At the ML-r²SCAN level, amorphous zinc-nickel-hydrogen (68 at.% Zn, 12 at.% Ni and 20 at.% H, mass density 2.346 g cm⁻³) (remark: a learned potential made the glass) shows a low-frequency dielectric constant of 17.1.
According to ML-r²SCAN, a-Nb14.2Ge12.1Ta3.9O69.7 (remark: a learned potential made the glass) has a low-frequency dielectric constant of 13.1.
At the ML-r²SCAN level, a-Ti21.6Pb13.6Si2.7O62.1 (remark: a learned potential made the glass) shows a low-frequency dielectric constant of 25.1.
According to ML-r²SCAN, amorphous niobium-selenium (23 at.% Nb and 77 at.% Se) (remark: a learned potential made the glass) has a low-frequency dielectric constant of 13.6.
According to ML-r²SCAN, a-Hf27.3Sn6O66.7 (remark: a learned potential made the glass) has a low-frequency dielectric constant of 18.1.
According to ML-r²SCAN, a-B23.6Na13.3P6O57.1 (remark: a learned potential made the glass) has a low-frequency dielectric constant of 5.18.
According to ML-r²SCAN, a-Al24.4La7.7Ti6.6O61.3 (remark: a learned potential made the glass) has a low-frequency dielectric constant of 14.5.
According to ML-r²SCAN, a-Si29.8Zn5.3O64.9 (remark: a learned potential made the glass) has a low-frequency dielectric constant of 4.57.
According to ML-r²SCAN, amorphous Hf41P31Al28 oxide (remark: a learned potential made the glass) has a low-frequency dielectric constant of 9.4.
At the ML-r²SCAN level, a-Si27.9La4.8Al1.7O65.6 (remark: a learned potential made the glass) shows a low-frequency dielectric constant of 6.14.
At the ML-r²SCAN level, a-P33.1O35.5N31.5 (remark: a learned potential made the glass) shows a low-frequency dielectric constant of 6.35.
According to ML-r²SCAN, a-Al$_{2}$O$_{3}$-P$_{2}$O$_{5}$ (molar ratio 67:33) (remark: a learned potential made the glass) has a low-frequency dielectric constant of 6.08.
According to ML-r²SCAN, a-Si27.5Ba8.6Al6.9O23.4N33.7 (remark: a learned potential made the glass) has a low-frequency dielectric constant of 9.8.
At the ML-r²SCAN level, a-Hf13.9Al9.5Ta6.4Zr4.1O66.2 (remark: a learned potential made the glass) shows a low-frequency dielectric constant of 16.8.
At the ML-r²SCAN level, amorphous strontium-germanium-antimony-selenium (14 at.% Sr, 8 at.% Ge, 11 at.% Sb and 67 at.% Se) (remark: a learned potential made the glass) shows a low-frequency dielectric constant of 14.9.
According to ML-r²SCAN, a-Ta14.7Zr13.8Al2.8O68.7 (remark: a learned potential made the glass) has a low-frequency dielectric constant of 19.6.
According to ML-r²SCAN, a-Ti16.6Ta13.1Hf5.7O39.4N25.2 (remark: a learned potential made the glass) has a low-frequency dielectric constant of 28.8.
At the ML-r²SCAN level, a-Nb21.4Zr8.3O70.2 (remark: a learned potential made the glass) shows a low-frequency dielectric constant of 23.2.
At the ML-r²SCAN level, a-Si35.9La5.8O14N44.3 (remark: a learned potential made the glass) shows a low-frequency dielectric constant of 10.7.
At the ML-r²SCAN level, amorphous Lu61Sr26Sc13 oxynitride with 18% N (remark: a learned potential made the glass) shows a low-frequency dielectric constant of 16.1.
According to ML-r²SCAN, a-Te28.2Al6.2O65.6 (remark: a learned potential made the glass) has a low-frequency dielectric constant of 17.9.
At the ML-r²SCAN level, amorphous silicon-tellurium-sulfur (21 at.% Si, 45 at.% Te and 34 at.% S) (remark: a learned potential made the glass) shows a low-frequency dielectric constant of 10.9.
According to ML-r²SCAN, amorphous Hf15Si17Te68 (remark: a learned potential made the glass) has a low-frequency dielectric constant of 15.4.
At the ML-r²SCAN level, a-Hf22.9Zr14.7O36.8N25.6 (remark: a learned potential made the glass) shows a low-frequency dielectric constant of 26.1.
At the ML-r²SCAN level, amorphous Si77W23 oxide (remark: a learned potential made the glass) shows a low-frequency dielectric constant of 4.92.
According to ML-r²SCAN, a-Si23.3Y11B1.1O64.7 (remark: a learned potential made the glass) has a low-frequency dielectric constant of 7.7.
At the ML-r²SCAN level, a-Ta16.9Si10.1Hf5.8La3.2O33.9N30.1 (remark: a learned potential made the glass) shows a low-frequency dielectric constant of 19.0.
At the ML-r²SCAN level, amorphous Si77Ga15B8 oxide (remark: a learned potential made the glass) shows a low-frequency dielectric constant of 4.32.
According to ML-r²SCAN, a-B43.8Mg6O7.5N42.7 (remark: a learned potential made the glass) has a low-frequency dielectric constant of 6.75.
At the ML-r²SCAN level, a-Si28.5La7.5B3.6O33.8N26.6 (remark: a learned potential made the glass) shows a low-frequency dielectric constant of 9.9.
At the ML-r²SCAN level, a-Si24Ba9.1Ti3.3O63.6 (remark: a learned potential made the glass) shows a low-frequency dielectric constant of 7.9.
At the ML-r²SCAN level, amorphous germanium-antimony-sulfur (30 at.% Ge, 8 at.% Sb and 62 at.% S) (remark: a learned potential made the glass) shows a low-frequency dielectric constant of 9.7.